Approximate values from a learned model for possibly hypothetical materials (not simulated directly):

- PbSrLi$_{2}$Se$_{4}$ (I-42m): ML-r2SCAN electronic part of the relative permittivity at the r²SCAN level 6.5
- MgAg$_{2}$GeSe$_{4}$ (P1): ML-r2SCAN high-frequency dielectric constant 7.1
- CoY$_{6}$Br$_{10}$ (P-1): ML-HSE06 high-frequency dielectric constant 5.2
- ordered Cs$_{1.5}$K$_{0.5}$TcPN$_{2}$ (P-1): ML-r2SCAN electronic part of the relative permittivity at the r²SCAN level 5.3
- Pb$_{3}$PoO$_{4}$Br$_{2}$ (Amm2): ML-r2SCAN high-frequency dielectric constant 5.7
- ordered Ba$_{0.5}$Sr$_{0.5}$AsPO$_{6}$ (Cc): ML-r2SCAN electronic part of the relative permittivity at the r²SCAN level 2.8
- TiPb$_{2}$O$_{5}$ (Pbam): ML-r2SCAN high-frequency dielectric constant 6.5
- Np$_{3}$MgLi$_{6}$K$_{2}$TeO$_{14}$ (P-1): ML-HSE06 high-frequency dielectric constant 3.6
- AgHf$_{4}$Na$_{7}$Ge$_{4}$O$_{20}$ (Pna2$_{1}$): ML-HSE06 high-frequency dielectric constant 3.1
- C$_{11}$H$_{10}$O$_{3}$ (P2$_{1}$): ML-HSE06 high-frequency dielectric constant 2.8
- K2MnF4 (Cmmm): ML-HSE06 high-frequency dielectric constant 1.9
- Cu$_{3}$SiO$_{4}$ (Cmme): ML-HSE06 high-frequency dielectric constant 4.3
- YFeGe2O7 (C2): ML-HSE06 high-frequency dielectric constant 3.6
- ordered NiZr$_{0.25}$Ti$_{0.75}$SiO$_{5}$ (P2$_{1}$/c): ML-r2SCAN electronic part of the relative permittivity at the r²SCAN level 4.2
- Mg2Zn4Hg2Te7Se (Pmn21): ML-r2SCAN electronic part of the relative permittivity at the r²SCAN level 7.5
- InZnCdLiTe$_{4}$ (I-4): ML-HSE06 high-frequency dielectric constant 6.8
- Ba2Sn3O8 (P-43m): ML-HSE06 high-frequency dielectric constant 3.3
- TcRbO$_{4}$ (Cmc2$_{1}$): ML-PBE0 high-frequency dielectric constant 2.5
- ReTi$_{6}$Na$_{5}$Ba$_{6}$Ge$_{3}$O$_{30}$ (P-1): ML-r2SCAN high-frequency dielectric constant 4.2
- NaTbGeO4 (Pnma): ML-r2SCAN high-frequency dielectric constant 3.1
- ScPoO4 (Pc): ML-HSE06 high-frequency dielectric constant 5.1
- SnLi$_{8}$O$_{6}$ (R-3): ML-HSE06 high-frequency dielectric constant 2.9
- CaBa$_{2}$O$_{3}$ (Immm): ML-HSE06 high-frequency dielectric constant 3.7
- ordered In$_{1.5}$Al$_{0.5}$F$_{3}$ (Pnma): ML-r2SCAN electronic part of the relative permittivity at the r²SCAN level 4.2
- MnInWO6 (P42nm): ML-HSE06 high-frequency dielectric constant 5.4
- TaAgO$_{3}$ (Pm-3m): ML-r2SCAN high-frequency dielectric constant 6.0
- Bi2CrMoO6 (P-1): ML-HSE06, on the structure from r²SCAN+U high-frequency dielectric constant 7.3
- TlBTe$_{2}$ (R-3m): ML-r2SCAN high-frequency dielectric constant 11
- BaCa5Te6 (C2/m): ML-HSE06 high-frequency dielectric constant 5.7
- CaIn2N2 (R-3m): ML-HSE06 high-frequency dielectric constant 7.6
- TaHoBe$_{2}$O$_{6}$ (Fm-3m): ML-r2SCAN electronic part of the relative permittivity at the r²SCAN level 4.1
- FeSbO2Cl2 (C2/c): ML-HSE06 high-frequency dielectric constant 4.8